Rough figures, taken from calculations and perturbed at random.

The value we adopt for the approximate hybrid DFT (HSE06) E$_{bind}$ (neutral defects, energy cost of separating the pair) of a Sn-for-Si substitution adjacent to a Ge-for-Si substitution (Sn$_{\mathrm{Si}}$–Ge$_{\mathrm{Si}}$) in quartz (silica) (P3$_2$21, #154) is 0.12 eV.
Result for a vacancy on the La sublattice adjacent to a Si-for-Al substitution (V$_{\mathrm{La}}$–Si$_{\mathrm{Al}}$) in rhombohedral lanthanum aluminate (R$\bar{3}$c, #167) (remark: the host may rearrange around Si_Al–v_La(0)), approximate hybrid DFT (HSE06) level, E$_{bind}$ (neutral defects, energy cost of separating the pair): about 5.1 eV.
Approximate hybrid DFT (HSE06) predicts the E$_{bind}$ (neutral defects, energy cost of separating the pair) for Mg on Si's site next to S on C's site in 4H-SiC (P63mc) to be 5.83 eV.
Property: E$_{bind}$ (neutral defects, energy cost of separating the pair); system: a Ti-for-Hf substitution adjacent to a C-for-O substitution (Ti$_{\mathrm{Hf}}$–C$_{\mathrm{O}}$) in o-hafnium oxide (Pca2$_1$, #29); approximate hybrid DFT (HSE06) value: 1.64 eV.
For reference, the approximate hybrid DFT (HSE06) E$_{bind}$ (neutral defects, energy cost of separating the pair) for an Y-for-Hf substitution adjacent to a Mg-for-Hf substitution (Y$_{\mathrm{Hf}}$–Mg$_{\mathrm{Hf}}$) in polar orthorhombic hafnium oxide (Pca2$_1$, #29) (remark: the host may rearrange around Mg_Hf(0)) is about 0.5 eV.
This section concerns Zn on the Ga site adjacent to a W-for-In substitution (Zn$_{\mathrm{Ga}}$–W$_{\mathrm{In}}$) in IGZO (P2/m, #10, alloy in an ordered configuration), whose E$_{bind}$ (neutral defects, energy cost of separating the pair) in approximate hybrid DFT (HSE06) is about 2.76 eV.
